# Approximate values from a learned model for real and hypothetical materials (not simulated directly)

ML-r²SCAN run on YH2 contact on Ge(100) finished: interfacial energy per unit area (γ_int) = 0.2 J m-2